A fitted model's guesses (not simulated directly)

We ran ML-DFT-r2SCAN on Cd₂CrCSe₄ in #82 (remark: without LO-TO splitting) and found that its maximum zone-center phonon frequency (no LO-TO splitting) is 900 cm^-1.
We ran ML-r2SCAN+rVV10 on ordered Ba₁.₇₅Sr₀.₂₅GeTe₄ in #11 (remark: without LO-TO splitting) and found that its maximum zone-center phonon frequency (no LO-TO splitting) is 245 cm^-1.
We ran ML-DFT-r2SCAN on Ra₃Co₂O₇ in #13 (remark: without LO-TO splitting) and found that its maximum zone-center phonon frequency (no LO-TO splitting) is 642 cm^-1.
We ran ML-DFT-r2SCAN on Hf₂GeC in #194 (remark: without LO-TO splitting) and found that its maximum zone-center phonon frequency (no LO-TO splitting) is 591 cm^-1.
We ran ML-r2SCAN+U on Co₂FeAu₃O₆ in #12 (remark: without LO-TO splitting) and found that its maximum zone-center phonon frequency (no LO-TO splitting) is 662 cm^-1.
When Sr₄P₂O in #139 is calculated with ML-r2SCANh (remark: without LO-TO splitting), the maximum zone-center phonon frequency (no LO-TO splitting) is 387 cm^-1.
We ran ML-DFT-r2SCAN on Ba₃Cu₄Si₄ in #71 (remark: without LO-TO splitting) and found that its maximum zone-center phonon frequency (no LO-TO splitting) is 318 cm^-1.
We ran ML-DFT-r2SCAN on Mg₂TiSnO₆ in #12 (remark: without LO-TO splitting) and found that its maximum zone-center phonon frequency (no LO-TO splitting) is 751 cm^-1.
When Mg9Mn2In2Te3O24 in P2 is calculated with ML-DFT-r2SCAN (remark: without LO-TO splitting), the maximum zone-center phonon frequency (no LO-TO splitting) is 738 cm^-1.
We ran ML-DFT-r2SCAN on LaCo2Sb2 in P-3 (remark: without LO-TO splitting) and found that its maximum zone-center phonon frequency (no LO-TO splitting) is 222 cm^-1.
When Sn₃Ge₁₄As₇ in #215 is calculated with ML-DFT-r2SCAN (remark: without LO-TO splitting), the maximum zone-center phonon frequency (no LO-TO splitting) is 268 cm^-1.
We ran ML-r2SCAN+rVV10 on SmY₄C₂SCl₄F in #14 (remark: without LO-TO splitting) and found that its maximum zone-center phonon frequency (no LO-TO splitting) is 695 cm^-1.
We ran ML-r2SCAN+U on Cs2CrF5 in Pnma (remark: without LO-TO splitting) and found that its maximum zone-center phonon frequency (no LO-TO splitting) is 588 cm^-1.
When AgHoTeO₆ in #9 is calculated with ML-DFT-r2SCAN (remark: without LO-TO splitting), the maximum zone-center phonon frequency (no LO-TO splitting) is 734 cm^-1.
We ran ML-r2SCAN+U on Mg₇Ni₃Bi₆O₂₃ in #19 (remark: without LO-TO splitting) and found that its maximum zone-center phonon frequency (no LO-TO splitting) is 647 cm^-1.
We ran ML-r2SCAN+rVV10 on SrGe₃S₄ in #62 (remark: without LO-TO splitting) and found that its maximum zone-center phonon frequency (no LO-TO splitting) is 363 cm^-1.